Calculated results with some random noise added

Q: What does approximate HSE give for a substitutional lutetium impurity at the hafnium site in ferroelectric orthorhombic hafnium oxide (remark: the host may rearrange around Lu_Hf(+1))?
A: The transition level ε(0/+) measured from the VBM is 0.11 eV.

Task: estimate the approximate HSE result for a defect pair of a substitutional indium impurity at the zinc site and hydrogen in an interstitial position in zincblende zinc selenide in F-43m.
Answer: binding energy Eb (In_Zn⁺ + H_i⁺ -> (In_Zn-H_i)²⁺, > 0 is attractive) -0.09 eV

Q: What does approximate HSE give for a defect pair of a substitutional titanium impurity at the molybdenum site and a sulfur-site vacancy in molybdenite (molybdenum disulfide) in P63/mmc?
A: The binding energy Eb (Ti_Mo²⁻ + V_S⁰ -> (Ti_Mo-V_S)²⁻, > 0 is attractive) is 0.03 eV.

Q: What does approximate HSE give for a defect pair of a substitutional nitrogen impurity at the oxygen site and an yttrium-site vacancy in cubic yttrium oxide in Ia-3?
A: The transition level ε(2+/4+) measured from the VBM is 0.62 eV.

Q: What does approximate HSE give for Al on Zr's site next to La on Zr's site in HfZrO4 in Pc (an ordered alloy)?
A: The binding energy Eb (Al_Zr⁻ + La_Zr⁻ -> (Al_Zr-La_Zr)²⁻, > 0 is attractive) is 0.34 eV.

Task: estimate the approximate HSE result for a defect pair of a substitutional carbon impurity at the nitrogen site and oxygen in an interstitial position in beta-silicon nitride in P63/m (remark: the host may rearrange around C_N–O_i(-3); the host may rearrange around O_i(-2)).
Answer: binding energy Eb (C_N⁻ + O_i²⁻ -> (C_N-O_i)³⁻, > 0 is attractive) -0.45 eV

Q: What does approximate HSE give for a defect pair of a substitutional fluorine impurity at the carbon site and a substitutional phosphorus impurity at the silicon site in 4H-silicon carbide in P63mc?
A: The binding energy Eb (EF at the CBM, > 0 is attractive) is 1.96 eV.

Q: What does approximate HSE give for a defect pair of indium on a lattice site and indium on a lattice site in silicon-I?
A: The binding energy Eb (EF at the VBM, > 0 is attractive) is 0.94 eV.